# Neural-network predictions for known or invented materials

Compound & Symmetry & Case & Theory & Result \\
\hline
Sr2HoSbO6 & P21/c & (10-1) surface & an ML model of the study of adsorption in HSE06+D4 (starting from r²SCAN's structures) & adsorption energy of H by HSE06+D4 -0.80 eV \\
Li$_{2}$Hf$_{3}$ScTiN$_{6}$ & Pm, No. 6 & - & ML-r2SCAN & shear modulus 157 GPa \\